According to ML-PBEsol, sodium metaborate in P21/c has an estimated bandgap energy of 4.4 eV.